* Fe₂Zr (#191), (202̄1) slab: ML-r2SCAN+rVV10 work function φ 3.9 eV
* Nb2GaPt (Pmma), (110) surface: ML-DFT (r2SCAN) work function φ 4.3 eV
* VSn₅Te₄ (#139), (101) slab: ML-DFT (r2SCAN) work function φ 4.2 eV
* Al₄IrLi₃ (#139), (103) slab: ML-DFT (r2SCAN) work function φ 3.3 eV
* Nb₃TiTa₆ (#162), (0001) slab: ML-DFT (r2SCAN) work function φ 3.7 eV
* YBaSi (#139), (001) slab: ML-DFT (r2SCAN) work function φ 1.9 eV
* ordered Hf₂Cd₀.₅Zn₀.₅ (#65), (131) slab: ML-DFT (r2SCAN) work function φ 4.2 eV
* AlFe₃ (#221), (221) slab: ML-r2SCAN+rVV10 work function φ 4.4 eV